{"compound": "BaRh6Sb2", "space_group": "P4/mmm, no. 123", "method": "ML-r²SCAN", "ε_2 at 2 eV excluding the intraband (Drude) term": 21.1}